Every entry in this file is a machine-learned estimate of what the listed functional would return, not a calculated or measured result. Some random noise has been added.

Within the surrogate r²SCAN+rVV10 approximation, the relaxed work of separation (impurity left on the energetically preferred surface) for the interface between Cr(110) and ZrO2(111) (baddeleyite type) containing a sheet density of 4.0e14 nitrogen atoms per cm² (remark: this method failed a lab check: a work of adhesion's change between two substrates) takes the value 1.2 J/m².
The value we adopt for the surrogate DFT-r2SCAN segregation energy (minimum dopant energy over interface sites minus its energy within the semiconductor) of germanium occupying one Si site at the plane of contact between ZrNi3 and Si(100) (remark: an idealized interface) is about 0.2 eV.
Evaluating the best-site segregation energy (interface minus semiconductor interior) for one beryllium atom in place of a host Si atom at the boundary between Si(100) and a film of BaSi (relaxed from COD 2311051) (remark: an idealized interface) with surrogate DFT-r2SCAN gives about -1.7 eV.
Within surrogate DFT-HSE06, the interstitial trapping energy (energy before capture minus energy after, neutral charge states throughout) for cobalt at an interstitial site held at a cluster of one Al substituted next to a vacancy in diamond-cubic Ge (Fd-3m) comes to about 2.83 eV.
Applied to the Y–F complex (YSi–FSi) in diamond cubic Si, surrogate DFT-HSE06 gives the association energy (positive = bound) for neutral pair from neutral constituents as 3.96 eV.
Entry for a defect pair of a Cr substitutional and a Zr substitutional in diamond-cubic Ge (#227): surrogate DFT-HSE06 binding energy (neutral pair from neutral constituents, energy released on pairing) = 1.44 eV.
The surrogate r²SCAN+rVV10 value of the separation energy per unit area (after relaxation, impurity kept on the side that minimizes the energy) for Ag(111) on MnP-type NiGe(111) with 9.8 atoms of chlorine per square nanometre trapped beneath the film (remark: this method has passed no lab check, and failed one on pairs that react) is 1.2 J/m².
Surrogate DFT-HSE06 | a pair made of Sb on the Ga site and Be on the Ga site (SbGa–BeGa) in CuAu-I ordered In$_{0.5}$Ga$_{0.5}$As (P$\bar{4}$m2, ordered arrangement of the alloy atoms) | binding energy for neutral pair from neutral constituents (isolated defects minus complex) | 0.9 eV
The work of separation obtained with surrogate DFT-r2SCAN for a film of Cr(110) on MnP-type NiGe(011) with an amount of boron equivalent to 0.58 ML at the interface (remark: not checked against measurements) is about 3.2 J/m².
Turning to a layer of Tl(0001) on a substrate of MnP-type PtSi(011) with a sheet density of 2.6e14 nitrogen atoms per cm² sandwiched between them (remark: this method has passed no lab check, and failed one on pairs that react), the surrogate r²SCAN+rVV10 relaxed work of separation (cost per unit area of detaching the film, with the impurity on the more favourable face) amounts to about 1.6 J/m².
Note on a pair made of interstitial copper and interstitial vanadium in germanium: association energy (neutral defects, positive if bound) with surrogate DFT-HSE06 is 0.7 eV.
In the surrogate DFT-HSE06 description of a defect pair in monolayer MoS2 with the Nb_Mo substitutional defect next to substitutional bismuth on the S site, the binding energy (separated minus paired, all defects neutral) is about 0.01 eV.
For the Sb-La pair (Sb_Ge–La_Si) in zinc-blende SiGe (long-range-ordered alloy), we find the surrogate DFT-HSE06 pair binding energy (neutral defects, isolated defects minus complex) to be 1.8 eV.
The surrogate DFT-r2SCAN functional places the film-substrate work of separation (including relaxation, with the impurity remaining on the surface where it is more stable) for the Al(001)/rhenium diboride-type ReB2(10-10) interface after the addition of a sheet density of 9.3e14 oxygen atoms per cm² (remark: not checked against measurements) at 1.8 J/m².
Entry for rock salt-type LiF(110) coated with In(101), with hydrogen at a dose of 6.0e14 cm^-2 at the boundary (remark: not checked against measurements): surrogate DFT-r2SCAN relaxed interfacial work of separation = 0.3 J/m².
